Estimates for ideal, clean interfaces

According to estimated r2SCAN+rVV10, Im-3m Fe(110) covered by Fd-3m Bi2Ir2O7(111) has a work of separation of 3.08 J/m².
At the estimated r2SCAN+rVV10 level, C2/c Cu6Sn5(100) on Fd-3m LaNi2(110) shows a work of separation of 2.67 J/m².
At the estimated r2SCAN+rVV10 level, Fm-3m Li2Te(111) covered by P-3m1 AgScSe2(0001) shows a work of separation of 0.88 J/m².
At the estimated r2SCAN+rVV10 level, P4_32_12 ZnP2(001) covered by Fm-3m Pb(100) (remark: this method failed a lab check: work of separation) shows a work of separation of 0.67 J/m².
According to estimated r2SCAN+rVV10, Pmc21 AlGaN2(110) [wurtzite (10-10)] on Fm-3m SnF3(111) has a work of separation of 1.59 J/m².
At the estimated r2SCAN+rVV10 level, Immm Li2PdO2(001) covered by P4/nmm CuMnAs(100) (remark: this method failed a lab check: work of separation) shows a work of separation of 1.14 J/m².
At the estimated r2SCAN+rVV10 level, R-3m RbLaS2(10-11) covered by Pnma Ni3B(001) (remark: this method failed a lab check: work of separation) shows a work of separation of 1.37 J/m².
At the estimated r2SCAN+rVV10 level, P6/mmm FeSn(0001) covered by Pbcn W2C(010) shows a work of separation of 4.48 J/m².
According to estimated r2SCAN+rVV10, Fd-3m LuIr2(111) covered by Pbcn Mo2C(010) has a work of separation of 4.6 J/m².
According to estimated r2SCAN+rVV10, F-43m CdS(111)A covered by R-3m RbDyS2(0001) has a work of separation of 0.34 J/m².
According to estimated r2SCAN+rVV10, P6_3/mmc AgAlO2(10-10) covered by I4_1/amd Mo2N(001) (remark: this method failed a lab check: work of separation) has a work of separation of 1.81 J/m².
At the estimated r2SCAN+rVV10 level, R-3m KPrO2(0001) covered by Pnma GeS(100) shows a work of separation of 0.31 J/m².
According to estimated r2SCAN+rVV10, F-43m CdTe(100) covered by P-6m2 MoP(10-10) (remark: this method failed a lab check: work of separation) has a work of separation of 0.72 J/m².
According to estimated r2SCAN+rVV10, P63/mmc Lu(0001) on Pca21 PtGeSe(010) (remark: this method failed a lab check: work of separation) has a work of separation of 2.89 J/m².
According to estimated r2SCAN+rVV10, Im-3m W(100) covered by Fm-3m ThGe(100) has a work of separation of 3.53 J/m².
According to estimated r2SCAN+rVV10, Fm-3m LiF(100) on R-3m KDyS2(10-14) has a work of separation of 0.48 J/m².